Approximate values: calculated results with some random noise added.

If you need the segregation energy relative to bulk silicon for Si0.5Ge0.5 on (111) Si with Pb substitution for either Ge or Si at the interface (incorporated dose: 1.95x10^14 at/cm2) (remark: the alloy is an ordered stand-in), approximate r2SCAN gives -0.10 eV.
The valence band offset of SnO with respect to LaAsTe that approximate r²SCAN+rVV10 with HSE06 band edges assigns to the SnO(001)/LaAsTe(100) interface is -0.6 eV.
Turning to Na in an interfacial interstitial site of the Ge-on-Si(110) heterostructure (incorporated dose: 1.59x10^14 at/cm2), the approximate HSE06 solute energy difference (germanium interior minus silicon interior) amounts to about -0.40 eV.
Approximate HSE06+SOC | the junction between GaSb and In0.1875Ga0.8125P0.125Sb0.875, pseudomorphic on InAs(001) | valence band offset of GaSb with respect to In0.1875Ga0.8125P0.125Sb0.875 | about 0.24 eV
Note on interstitial oxygen diffusion in cubic BN (No. 216, zinc-blende, charge state 0): ΔEm for 3D migration with approximate r2SCAN is 2.1 eV.
In the case of a film of Ge(110) on SiB3(110), the work of separation from approximate r²SCAN+rVV10 is about 2.63 J/m2.
With the approximate r²SCAN+rVV10 functional, the work of separation without relaxation for 1L-SnSe2 on a Pt(100) electrode (remark: the sheet didn't stay whole) works out to about 3.76 J/m2.
In the approximate r²SCAN (VASP, unrelaxed) description of wide model 7 of the a-Ti0.50Si0.50/Si interface with S_Si in plane 3 (site 1, 4 Si in the first shell), the segregation energy relative to the bulk is about -1.02 eV.
Result for hafnium replacing silicon paired with hafnium replacing silicon in alpha-quartz O2Si, approximate HSE06 level, acceptor ionization energy (0/−1): about 7.7 eV.
In the case of Al on Ga's site next to N on O's site in beta-Ga2O3 (C2/m), the Eb (energy cost of separating the pair) for (Al_Ga-N_O)^0 from Al_Ga^0 + N_O^0 from approximate r2SCAN is about -0.3 eV.
